Properties predicted by machine learning for possibly hypothetical materials (not simulated directly).

| Crystal | Symmetry | System | Theory | Remark | Result |
|---|---|---|---|---|---|
| Hg<sub>0.6875</sub>Zn<sub>0.1875</sub>Cd<sub>0.125</sub>Te–In<sub>0.8125</sub>Al<sub>0.0625</sub>Ga<sub>0.125</sub>Sb heterointerface, pseudomorphic on CdTe(001) | - | - | ML-HSE06 + spin-orbit coupling | this method failed a lab check | E<sub>c</sub>(In<sub>0.8125</sub>Al<sub>0.0625</sub>Ga<sub>0.125</sub>Sb) - E<sub>c</sub>(Hg<sub>0.6875</sub>Zn<sub>0.1875</sub>Cd<sub>0.125</sub>Te) 0.26 eV |
| Fe | Im-3m | single sulfur impurity atom | ML-r2SCAN | - | enthalpy of dissolution of the solute from its elemental form 0.64 eV |
| amorphous Hf58Lu33Zr5Ta4 oxide | - | - | ML-r2SCAN+rVV10 | a learned potential made the glass | formation energy -3.73 eV atom⁻¹ |
| Hg2Cd2ZnSe5 | I-4m2 | - | ML-r2SCAN+rVV10 | - | conduction-band effective mass 0.058 m0 |
| cesium zinc borate fluoride (CsZn₂(BO₃)F₂) | R32 | at 300 K | ML-r2SCAN | - | k<sub>L</sub> (no isotope scattering) 1.32 W/(m K) |
| Nb<sub>8</sub>Cd<sub>5</sub>Ru<sub>7</sub>O<sub>36</sub> | Pmn2<sub>1</sub> | - | ML-r2SCAN | - | ΔE<sub>f</sub> -2.03 eV atom⁻¹ |
| amorphous La35Al33Mg19Si13 oxide | - | - | an ML model of a learned potential | - | density 4.31 g/cm3 |
| Ca (001)–NiSi (111) (MnP structure) interface | - | - | ML-r2SCAN+rVV10 | this method failed a lab check | interface separation energy 2.34 J m⁻² |
| amorphous Si<sub>0.83</sub>Ta<sub>0.17</sub>O<sub>0.66</sub>N<sub>0.95</sub> | - | - | ML-r2SCAN+rVV10 | a learned potential made the glass | tensile modulus 164 GPa |
| R-3m GeSb2Te4(0001) on P4/nmm AgLaOS(001) | - | - | ML-r2SCAN+rVV10 with HSE06 band edges | - | E<sub>v</sub>(GeSb<sub>2</sub>Te<sub>4</sub>) - E<sub>v</sub>(AgLaOS) 0.15 eV |
| InGaSb (In content 62.5%)–InAlAs (In content 75%) heterointerface, pseudomorphic on In<sub>0.375</sub>Al<sub>0.625</sub>Sb(110) | - | - | ML-HSE06 + spin-orbit coupling | this method failed a lab check | E<sub>v</sub>(In<sub>0.625</sub>Ga<sub>0.375</sub>Sb) - E<sub>v</sub>(In<sub>0.75</sub>Al<sub>0.25</sub>As) 0.57 eV |
| VF<sub>4</sub> | Pbam | evaluated at temperature T = 300 K | ML-r2SCAN+U | - | k<sub>L</sub> (no isotope scattering) 2.40 W/(m K) |
| AgGaW<sub>2</sub>O<sub>8</sub> | P-3m1 | - | ML-r2SCAN | - | valence-band hole effective mass 9.3 m0 |
| ZnCdSe (Zn content 93.75%)–GaAs heterointerface, pseudomorphic on Ge(110) | - | - | ML-HSE06 + spin-orbit coupling | this method failed a lab check | E<sub>c</sub>(GaAs) - E<sub>c</sub>(Zn<sub>0.9375</sub>Cd<sub>0.0625</sub>Se) -0.01 eV |
| TiN on a-ZrO<sub>2</sub> | - | - | ML-r2SCAN | a learned potential made the glass; this method failed a lab check | effective work function 3.64 eV |
| Pt<sub>3</sub>Sn (111)–Cu<sub>2</sub>O (111) (cuprite structure) interface | - | - | ML-r2SCAN+rVV10 | this method failed a lab check | interface separation energy 1.90 J m⁻² |
| CdSc<sub>2</sub>SiN<sub>4</sub> | R-3 | - | ML-r2SCAN | - | bulk modulus 165 GPa |
| Ho3B2 | Pnma | - | ML-r2SCAN, quasi-harmonic to first order | - | mean linear thermal expansion coefficient at 300 K from r2SCAN 9.1 ppm/°C |
| Zn (0001)–BaSO<sub>4</sub> (100) (baryte structure) interface | - | - | ML-r2SCAN+rVV10 with HSE06 band edges | - | Schottky barrier Φ<sub>n</sub> 3.12 eV |
| Na4BeW3S6 | P2/c | - | ML-r2SCANh | - | estimated band-gap energy 2.13 eV |
| Mo3Ge on GaN(0001) | - | - | ML-r2SCAN with HSE06 band edges | this method failed a lab check | Schottky barrier Φ<sub>n</sub> 0.96 eV |
| Ba<sub>2</sub>TaTl<sub>6</sub>P<sub>3</sub>O<sub>15</sub> | Cc | - | ML-r2SCAN | - | conduction-band effective mass 0.87 m0 |
| YIn3O6 | R-3 | - | ML-HSE06 | - | estimated band-gap energy 3.47 eV |
| BaAc<sub>2</sub>O<sub>4</sub> | Cmcm | - | ML-HSE06 | - | estimated band-gap energy 3.91 eV |
| InAsSb (Sb content 25%)–InAs<sub>0.5625</sub>P<sub>0.1875</sub>Sb<sub>0.25</sub> heterointerface, pseudomorphic on GaSb(110) | - | - | ML-HSE06 + spin-orbit coupling | this method failed a lab check | E<sub>c</sub>(InAs<sub>0.5625</sub>P<sub>0.1875</sub>Sb<sub>0.25</sub>) - E<sub>c</sub>(InAs<sub>0.75</sub>Sb<sub>0.25</sub>) 0.05 eV |
| amorphous 32.8Nb<sub>2</sub>O<sub>5</sub>-47.3TiO<sub>2</sub>-19.8La<sub>2</sub>O<sub>3</sub> (mol%) | - | - | ML-r2SCAN+rVV10 | a learned potential made the glass | formation energy -3.27 eV atom⁻¹ |
| AgCuZrTe<sub>3</sub> | C2/m | Mg<sub>Cu</sub> center, Δμ at the growth limit of lowest defect ΔH<sub>f</sub> | ML-r2SCAN with HSE06 band edges | further charges may be stable | formation energy ΔE<sub>f</sub> with the Fermi level at the center of the bandgap 1.09 eV |
| (Tl,Sc)O<sub>x</sub>-inserted amorphous SiO<sub>2</sub>/HfO<sub>2</sub> (inserted cations: 75% Tl, 25% Sc) | - | - | ML-r2SCAN | a learned potential made the glass; this method failed a lab check; the HfO2 is largely crystalline | Vth change -1.001 V |
| Y<sub>10</sub>Mg<sub>5</sub>In<sub>3</sub>Pd<sub>6</sub> | Pm | - | ML-r2SCAN | - | plasma frequency 2.30 eV |
| ordered In<sub>0.5</sub>Ga<sub>0.5</sub>Sb<sub>0.5</sub>As<sub>0.5</sub> | P3m1 | - | ML-r2SCAN+rVV10 | - | estimated band-gap energy 0.00 eV |
| C<sub>6</sub>H<sub>8</sub>Cl<sub>2</sub>N<sub>2</sub>O<sub>2</sub>Zn | Pc | - | ML-r2SCAN+rVV10 | - | ΔE<sub>f</sub> -0.49 eV atom⁻¹ |
| MnGeO<sub>4</sub> | P-3m1 | - | ML-r2SCAN+U | - | estimated band-gap energy 2.18 eV |